Values estimated by a neural network for known or invented materials.

We ran ML-r²SCAN+rVV10 with HSE06 band edges on Pbca PdSe2(001) on Pnma GdAlO3(110) (remark: 4f levels left out) and found that its valence band step from GdAlO3 to PdSe2 is 2.4 eV.

We ran ML-r²SCAN+rVV10 with HSE06 band edges on an AlSb(100)/La2O2S(0001) heterostructure and found that its valence band step from La2O2S to AlSb is 2.6 eV.